These calculated values have been blurred a little, so none is exact

| Crystal | Symmetry | Case | Functional | Remark | Result |
|---|---|---|---|---|---|
| rhombohedral perovskite LAO | - | vacancy–nitrogen complex (V_{Al}–N_{O}) | approximate hybrid DFT (HSE06) | - | pair binding energy (> 0 is attractive) for neutral pair from neutral constituents 3.96 eV |
| InGaZnO4 (IGZO) | P2/m, No. 10 | lithium–fluorine complex (Li_{Zn}–F_{O}), chemically ordered alloy | approximate hybrid DFT (HSE06) | - | pair binding energy (> 0 is attractive) for EF at midgap 0.98 eV |
| β-silicon nitride | - | gold hopping between interstitial positions, singly positive | approximate DFT (r2SCAN) | - | Em along [0 0 1] 0.45 eV |
| Si (silicon) | - | tin–nitrogen complex (Sn_{Si}–N_{Si}) | approximate hybrid DFT (HSE06) | - | Ec − ε(+/0) 0.63 eV |
| ZnO (zinc oxide) | - | silicon–copper complex (Si_{Zn}–Cu_{Zn}) | approximate hybrid DFT (HSE06) | - | ε(2+/+) − Ev 1.07 eV |
| GaP | F-43m | Ta migration by the interstitial mechanism, zinc-blende, charge +2, unpaired electrons: 3 | approximate DFT (r2SCAN) | If the spin changes on the way, to 1 unpaired electrons, the barrier in r2SCAN could be as low as 1.89 eV; If the spin changes on the way, to 1 unpaired electrons, the barrier in HSE06 could be as low as 2.06 eV | 3D migration barrier 1.71 eV |
| alpha-Al2O3 | R-3c | Hf on Al's site next to Y on Al's site | approximate hybrid DFT (HSE06) | - | Ec − ε(+/0) 1.61 eV |
| rutile germania | - | indium hopping between interstitial positions, triply positive | approximate DFT (r2SCAN) | In r2SCAN a form with the displaced host atom further from the guest, or the host further rearranged, lies up to 0.5 eV below the lowest compact form | Em along [0 0 1] 0.74 eV |
| GaN (gallium nitride) | - | gallium–boron complex (Ga_{i}–B_{Ga}) | approximate hybrid DFT (HSE06) | the host may rearrange around B_Ga–Ga_i(-1) | pair binding energy (> 0 is attractive) for (B_{Ga}–Ga_{i}) (q = -1) formed from B_{Ga} (q = 0) + Ga_{i} (q = +1) + 2 e⁻ 3.38 eV |
| fluorite-type calcium fluoride | - | indium hopping between interstitial positions, triply positive | approximate DFT (r2SCAN) | r2SCAN's barrier changed by -0.52 eV from the smaller supercell to the larger, so it may not be converged in the cell's size; In r2SCAN a form with the displaced host atom further from the guest, or the host further rearranged, lies up to 0.4 eV below the lowest compact form; The lowest form's or the saddle's largest moves, in the smaller cell and then in HSE06, add up to over 0.8 Å, so HSE06's value is less sure | 3D migration barrier 2.1 eV |
| diamond (carbon) | - | vacancy–magnesium complex (V_{C}–Mg_{C}) | approximate hybrid DFT (HSE06) | - | pair binding energy (> 0 is attractive) for (Mg_{C}–V_{C}) (q = -2) formed from Mg_{C} (q = -1) + V_{C} (q = -1) 8.04 eV |
| YF3 | Pnma | P migration by the interstitial mechanism, orthorhombic, charge +5 | approximate DFT (r2SCAN) | 1 of the search's elastic bands or relaxations gave no result, which could hide a lower path | Em along [0 1 0] 2.83 eV |